# ML estimates for known or invented materials

Pt6RuSn2 [P-62m, no. 189] by ML-r²SCAN -> B0 206 GPa
GeS4Sb2 [R-3m, no. 166] by ML-r2SCAN+rVV10 -> B0 39.7 GPa
Mn3SV [R3m, no. 160] by ML-r²SCAN -> B0 63 GPa
CaCrVOS2 [Imma] by ML-r²SCAN -> B0 89 GPa
MoP2 (molybdenum diphosphide) [I222, no. 23] by ML-r²SCAN -> B0 174 GPa
GaO2Rb [C2/c, no. 15] by ML-r²SCAN -> B0 54 GPa
MoNiP2 [P63/mmc, no. 194] by ML-r²SCAN -> B0 202 GPa
Ag4In2Sc3 [P-3m1, no. 164] by ML-r²SCAN -> B0 89 GPa
BrCu6O21Tm6 [R-3, no. 148] by ML-r²SCAN -> B0 183 GPa
Ga6Ir6La3Os8Th6 [P4/mmm, no. 123] by ML-r²SCAN -> B0 149 GPa
As6Ba3Mn2Ni4 [I4/mmm, no. 139] by ML-r²SCAN -> B0 61 GPa
Cu3NbPo4 [P-43m, no. 215] by ML-r2SCAN+rVV10 -> B0 34.9 GPa